Estimates from a network trained on simulations for materials that may not exist.

GdPt4In (#216) / ML-r2SCAN / reflectance at 650 nm 54.9 %
Ru3Ag (#187) / ML-r2SCAN / reflectance at 650 nm 71.2 %
Rh2Ag3 (#83) / ML-r2SCAN / reflectance at 650 nm 70.3 %
La3TeO3 (R-3) / ML-r2SCAN+rVV10 / reflectance at 650 nm 12.8 %
CaErMg2Hg3Pt5 (#164) / ML-r2SCAN / reflectance at 650 nm 64.5 %
Mg6PtAu5 (#65) / ML-r2SCAN / reflectance at 650 nm 82.7 %
Er3TaMo4C5 (#65) / ML-r2SCAN / reflectance at 650 nm 49.4 %
Mg39Sn3BC15N2 (#139) / ML-r2SCAN / reflectance at 650 nm 38.3 %
Sn35Bi7Sb29As7 (#166) / ML-r2SCAN+rVV10 / reflectance at 650 nm 74.4 %
Pt8Ni2Zn (#12) / ML-r2SCAN / reflectance at 650 nm 71.9 %
Ca2TaO4 (Pbam) / ML-r2SCAN / reflectance at 650 nm 11.6 %
Ba5La15Fe8Cu12 (Pm) / ML-r2SCAN / reflectance at 650 nm 56.5 %
Y7Ga8As4Pd5 (P4mm) / ML-r2SCAN / reflectance at 650 nm 49.6 %
La2NbIr3Al4 (P-4m2) / ML-r2SCAN / reflectance at 650 nm 56.1 %
Nb2CuCo (#2) / ML-r2SCAN / reflectance at 650 nm 60.9 %
Tb2ReB6 (#55) / ML-r2SCAN / reflectance at 650 nm 40.6 %
Zr6GeAsN3 (#2) / ML-r2SCAN / reflectance at 650 nm 53.7 %
Si2Ge2Bi2AsPd10 (#216) / ML-r2SCAN / reflectance at 650 nm 59.8 %
Ca5In2Si2 (#64) / ML-r2SCAN / reflectance at 650 nm 45.6 %
SrGdO3 (#167) / ML-r2SCAN / reflectance at 650 nm 37.2 %
Sc2ZnIn2Au19 (#160) / ML-r2SCAN / reflectance at 650 nm 67.4 %
Mg4PdTlCu2 (#166) / ML-r2SCAN / reflectance at 650 nm 76.4 %
NiCo5 (Cmmm) / ML-r2SCAN / reflectance at 650 nm 65.1 %
ReIrAl3 (I41/amd) / ML-r2SCAN / reflectance at 650 nm 41.3 %